Neural-network predictions (not simulated directly).

[ML-r2SCAN+rVV10] KAlSi3CS6 (R3m), (11-20) facet: γ_surf = 0.73 J/m2
[ML-HSE06+D3] Y3O2(OH)4F (P21/m): estimated energy band gap = 6.09 eV
[ML-r2SCAN] HfNiP (P-6m2) (remark: without LO-TO splitting): highest-frequency Γ mode without LO–TO splitting = 392 cm-1
[ML-r2SCAN] SiO2/HfO2 (amorphous, oxide dipole layer with Ca/Mo = 75/25) (remark: a learned potential made the glass; this method failed a lab check; the HfO2 is largely crystalline): ΔVt = -0.673 V
[ML-HSEsol] SrAl2O(BO3)2 (R32): ε∞ = 2.26
[ML-r2SCAN+D3] amorphous Te0.33Se0.28Sb0.26Ga0.13 (remark: a learned potential made the glass): formation energy = -0.20 eV per atom
[ML-HSE06+D3] Hg15SrO16 (Cm): estimated energy band gap = 1.77 eV
[ML-r2SCAN] Hf3Ta6Sb8Pt3 (I-43d): E_form = -0.39 eV per atom